Estimates for ideal, clean interfaces

{"formula": "P63/mmc Nb2GaC(0001) on P-4m2 AlGaAs2(112) [zincblende (110)]", "xc": "ML-predicted r²SCAN+rVV10", "remark": "this method failed a lab check: work of separation", "work of interfacial separation [J/m²]": 2.95}
{"formula": "orthorhombic Ir₃Si₄(100) on top of cubic CaO(100)", "xc": "ML-predicted r²SCAN+rVV10", "remark": "this method failed a lab check: work of separation", "work of interfacial separation [J/m²]": 1.11}
{"formula": "C2/m Al2O3(100) on P312 SrGeTeO6(11-20)", "xc": "ML-predicted r²SCAN+rVV10", "work of interfacial separation [J/m²]": 1.51}
{"formula": "F-43m ErAuSn(110) on I-42d ZnSnAs2(110)", "xc": "ML-predicted r²SCAN+rVV10", "work of interfacial separation [J/m²]": 1.65}
{"formula": "hexagonal SrPd₅(0001) on top of cubic Li(110)", "xc": "ML-predicted r²SCAN+rVV10", "work of interfacial separation [J/m²]": 3}
{"formula": "La(001) on Ta2Si(101) (CuAl2 structure)", "xc": "ML-predicted r²SCAN+rVV10", "remark": "this method has passed no lab check, and failed one on pairs that react", "work of separation (WoS) [J/m²]": 2.61}
{"formula": "hexagonal Sr(0001) on top of cubic Cu(110)", "xc": "ML-predicted r²SCAN+rVV10", "work of interfacial separation [J/m²]": 2.24}
{"formula": "B-terminated aluminium diboride-structured TiB₂(0001) covered by Ca(111)", "xc": "ML-predicted r²SCAN+rVV10", "remark": "this method has passed no lab check, and failed one on pairs that react", "work of separation (WoS) [J/m²]": 3.71}
{"formula": "tetragonal Ca₄Bi₂O(001) on top of cubic LiCl(100)", "xc": "ML-predicted r²SCAN+rVV10", "work of interfacial separation [J/m²]": 0.3}
{"formula": "cubic ZnTe(110) on top of orthorhombic CsS(101)", "xc": "ML-predicted r²SCAN+rVV10", "work of interfacial separation [J/m²]": 0.4}
{"formula": "hexagonal Sc₅Si₃(0001) on top of cubic Rh(111)", "xc": "ML-predicted r²SCAN+rVV10", "work of interfacial separation [J/m²]": 4.47}
{"formula": "cubic NiAl(110) on top of cubic KH(100)", "xc": "ML-predicted r²SCAN+rVV10", "remark": "this method failed a lab check: work of separation", "work of interfacial separation [J/m²]": 0.49}
{"formula": "cubic TmAu(111) on top of orthorhombic P(010)", "xc": "ML-predicted r²SCAN+rVV10", "remark": "this method failed a lab check: work of separation", "work of interfacial separation [J/m²]": 1.99}
{"formula": "cubic ZrN(100) on top of cubic Bi₂Ir₂O₇(100)", "xc": "ML-predicted r²SCAN+rVV10", "work of interfacial separation [J/m²]": 2.81}
{"formula": "cubic LiTl(110) on top of cubic Fe(100)", "xc": "ML-predicted r²SCAN+rVV10", "work of interfacial separation [J/m²]": 2.59}
{"formula": "orthorhombic NbB(111) on top of tetragonal BaHCl(001)", "xc": "ML-predicted r²SCAN+rVV10", "remark": "this method failed a lab check: work of separation", "work of interfacial separation [J/m²]": 0.7}